A fitted model's guesses for known or invented materials (not first-principles results):

formula  space group  case  theory  result
CsCuTeSe2  C2/m  -  ML-r2SCAN+rVV10  ΔE_f -0.54 eV/atom
KBa7Co9Ru3Zn4GeAs15  Pmm2  (110) surface  an ML model of the study of adsorption in HSE06 (starting from r2SCAN's structures)  E_ads(S) from HSE06 -1.63 eV